Estimates, from a fitted model

Li0.95Cd0.5Ge1.05Ga0.5N3? ML-estimated electron work function is 4.92 eV.
% Ta6Tl3Ni6Bi7S22: ML-estimated work function φ = 7.12 eV